Learned estimates of DFT results for materials that may not exist (not first-principles results)

Q: What does ML-r²SCAN give for tetragonal Cs-La-Tl-Pd compound Cs12LaTl14Pd3 (space group P4/mmm)?
A: The K0 is 13 GPa.